Approximate values from a learned model for known or invented materials.

Calculations on I4/mcm Nb5Si3(110)/Pm-3m BaZrO3(110), lattice match 2 with ML-r²SCAN+rVV10 with HSE06 band edges (remark: this method failed a lab check) yield an electron barrier height of 0.4 eV.

Calculations on P6/mmm ThNi2(10-11)/R-3m Bi2Te2S(0001) with ML-r²SCAN+rVV10 with HSE06 band edges (remark: this method failed a lab check) yield an electron barrier height of -0.7 eV.

With ML-r²SCAN+rVV10 with HSE06 band edges, we obtain for Fm-3m NdSe(100)/P6_222 CrSi2(10-10) (remark: this method failed a lab check; 4f levels left out) an electron barrier height of 1.1 eV.

With ML-r²SCAN+rVV10 with HSE06 band edges, we obtain for P63/mmc Ru(10-11) on Pa-3 SrN2O6(100) (remark: this method failed a lab check) an electron barrier height of 1.4 eV.

Calculations on R-3m Sb(0001)/P-3m1 Pr2O2Se(0001), lattice match 2 with ML-r²SCAN+rVV10 with HSE06 band edges (remark: this method failed a lab check; 4f levels left out) yield an electron barrier height of 2.1 eV.

With ML-r²SCAN+rVV10 with HSE06 band edges, we obtain for I4/mcm CuAl2(110)/F-43m ZnTe(111)A, lattice match 2 (remark: this method failed a lab check) an electron barrier height of 1.3 eV.

With ML-r²SCAN+rVV10 with HSE06 band edges, we obtain for P6_3/m Nb3Te4(10-10)/I23 Bi12SiO20(110) (remark: this method failed a lab check) an electron barrier height of 0.9 eV.

With ML-r²SCAN+rVV10 with HSE06 band edges, we obtain for Fm-3m Au(111) on F-43m ScNiSb(110) (remark: this method failed a lab check) an electron barrier height of 0.3 eV.

With ML-r²SCAN+rVV10 with HSE06 band edges, we obtain for C2/m Ni3Sn4(20-1)/P-1 In4Sn3O12(001) (remark: this method failed a lab check) an electron barrier height of -0.3 eV.

With ML-r²SCAN+rVV10 with HSE06 band edges, we obtain for I4/mmm In(101)/C2/m Ca3V2O8(201) (remark: this method failed a lab check) an electron barrier height of 0.7 eV.

With ML-r²SCAN+rVV10 with HSE06 band edges, we obtain for Pm-3m NiAl(110)/Fm-3m YN(100) (remark: this method failed a lab check) an electron barrier height of -0.1 eV.

With ML-r²SCAN+rVV10 with HSE06 band edges, we obtain for Cmcm ScSi(111)/R-3m CaGa2As2(11-20) (remark: this method failed a lab check) an electron barrier height of 0.7 eV.

With ML-r²SCAN+rVV10 with HSE06 band edges, we obtain for Imma BaAg2(011)/P-4m2 InGaP2(001) [zincblende (100)] (remark: this method failed a lab check) an electron barrier height of 0.9 eV.

With ML-r²SCAN+rVV10 with HSE06 band edges, we obtain for P4/mmm TiAlN2(001) [rock salt (100)]/Pm-3m CsPbCl3(110) (remark: this method failed a lab check) an electron barrier height of -0.1 eV.

With ML-r²SCAN+rVV10 with HSE06 band edges, we obtain for P6_3/mmc Cr2AlC(0001)/P3_121 GeO2(10-10), lattice match 2 (remark: this method failed a lab check) an electron barrier height of 0.9 eV.

Calculations on I4/mmm La2BiO2(101)/C2/m Ga2O3(100) with ML-r²SCAN+rVV10 with HSE06 band edges (remark: this method failed a lab check) yield an electron barrier height of -0.1 eV.

Calculations on Pbcn W2C(010)/Fm-3m PbSe(100) with ML-r²SCAN+rVV10 with HSE06 band edges (remark: this method failed a lab check) yield an electron barrier height of -0.2 eV.

With ML-r²SCAN+rVV10 with HSE06 band edges, we obtain for P6_3/mmc Ru(10-10)/R-3m SrZrN2(10-14) (remark: this method failed a lab check) an electron barrier height of -0.1 eV.

With ML-r²SCAN+rVV10 with HSE06 band edges, we obtain for Pm-3m LaZn(111)/R-3m Sr3P2O8(0001) (remark: this method failed a lab check) an electron barrier height of 2.3 eV.

Calculations on R-3m Pt3Te4(0001)/Pna2_1 MgGeN2(010), lattice match 3 with ML-r²SCAN+rVV10 with HSE06 band edges (remark: this method failed a lab check) yield an electron barrier height of 2.3 eV.

With ML-r²SCAN+rVV10 with HSE06 band edges, we obtain for Pm-3m LuMg(100) on P4/nmm SnO(001) (remark: this method failed a lab check) an electron barrier height of -0.1 eV.

Calculations on Fm-3m Ag(110) on P-3m1 CaMg2Bi2(0001) with ML-r²SCAN+rVV10 with HSE06 band edges (remark: this method failed a lab check) yield an electron barrier height of 0.7 eV.

Calculations on R-3m As(0001)/P6_3/mmc MoS2(0001) with ML-r²SCAN+rVV10 with HSE06 band edges (remark: this method failed a lab check) yield an electron barrier height of 0.3 eV.

Calculations on Fm-3m PtIn2(110)/4H SiC(10-10) with ML-r²SCAN+rVV10 with HSE06 band edges (remark: this method failed a lab check) yield an electron barrier height of 1.9 eV.